Within ML-HSEsol, BrCu4I5 (C2221) is found to have a static εr of 6.38.